Output of a DFT surrogate for materials that may not exist (not calculations)

Crystal; Symmetry; System; Theory; Result
Cu2ZrBaRb2Te3S3; Pmm2, no. 25; at 300 kelvin; ML-r²SCAN; 50% thermal conductivity accumulation frequency 32 1/cm
MgLiCs2AsTe; P2_1/m, no. 11; -; ML-r2SCAN+rVV10; frequency of the highest longitudinal optical (LO) mode at the Γ point 348 1/cm
Hg4Zn8Mn3N15; I-4, no. 82; -; ML-r2SCAN+rVV10; cohesive energy Ec including the spin-orbit interaction 3.3 eV/atom
Na3Tl3AsOsS10; Pnma; -; ML-r2SCAN+rVV10 shifted to the HSE06 gap; α_dir(589 nm) 10 per μm
AuAlSn; P4/nmm; -; ML-r²SCAN; αs (opaque sample) 27 %
AlNiBiF6; P4/mnc, no. 128; -; ML-r2SCAN+U; maximum local spin magnetic moment μ_spin within a sphere 1.7 μ_B
Ag5Al15Y3La2Ca3; P1, no. 1; -; ML-r²SCAN; reflectance at 450 nm 56 %
Th14Fe3SnRh4Au4; I4/mcm; -; ML-r²SCAN; RMS Fermi velocity 2.2 ×10⁵ m/s